Rough figures, taken from calculations and perturbed at random

| crystal | symmetry | system | functional | remark | result |
|---|---|---|---|---|---|
| β-Ga2O3 | - | complex of aluminum in place of one gallium atom and hafnium replacing a gallium atom | approximate HSE06 | - | complex binding energy with E_F at the conduction band's bottom -0.21 eV |
| crystalline InGaZnO4, with Ga and Zn ordered in rows | - | single Al atom replacing Ga immediately neighbouring one F atom in place of a host O atom | approximate HSE06 | - | binding energy with pair and constituents neutral -0.03 eV |
| monoclinic HfO2 | - | interstitial O adjacent to Ti at a site normally held by Hf | approximate HSE06 | - | defect-pair binding energy for Ti_Hf(0) + O_i(-2) → Ti_Hf–O_i(-2) 0.16 eV |
| 4H-SiC | P63mc | complex of an interstitial N atom and P on the Si sublattice at nearest-neighbour separation | approximate HSE06 | N_i can rearrange into a lower defect | pair binding energy at total charge +1 0.33 eV |
| wurtzite GaN | P63mc | Mg_Ga-Mg_Ga pair | approximate HSE06 | - | binding energy (positive if they attract) (between neutral defects) -0.08 eV |
| α-Al2O3 | R-3c | vacant oxygen site beside yttrium substituting for aluminum | approximate HSE06 | - | binding energy when E_F lies at the conduction band's bottom 2.06 eV |